Formula  Theory  Free energy of segregation to grain boundaries [eV]
Sb in Mo at 550 K  ML-DFT (r2SCAN)  -1.15
Hg impurity in Pd at T = 800 K  ML-DFT (r2SCAN)  -0.22
Hg impurity in Co at T = 450 K  ML-DFT (r2SCAN)  -0.73
Se in Ti at 600 K  ML-DFT (r2SCAN)  -0.59
Tl impurity in W at T = 550 K  ML-DFT (r2SCAN)  -1.90
Br impurity in Ag at T = 400 K  ML-DFT (r2SCAN)  -0.60
Mo impurity in Ni at T = 850 K  ML-DFT (r2SCAN)  -0.28
Zr impurity in Al at T = 900 K  ML-DFT (r2SCAN)  -0.42
Ga impurity in Pd at T = 750 K  ML-DFT (r2SCAN)  -0.25
F impurity in Cu at T = 400 K  ML-DFT (r2SCAN)  -1.01
Sr impurity in Pt at T = 700 K  ML-DFT (r2SCAN)  -1.48
F in Ag at 400 K  ML-DFT (r2SCAN)  -0.66